Neural-network predictions for materials that may not exist (not simulated directly):

crystal	symmetry	theory	result
CsKMg2H2F4	Pmmm, #47	ML-r2SCAN+rVV10	mean electron mass 0.78 electron masses
K2Ca3Cl8	C2/m	ML-r2SCAN+rVV10	estimated band gap 6.06 eV